Machine-learning estimates for real and hypothetical materials (not simulated directly):

| Crystal | Space group | Theory | Predicted E_gap [eV] |
|---|---|---|---|
| Sr2CaLa | #99 | ML-r²SCAN | 0.00 |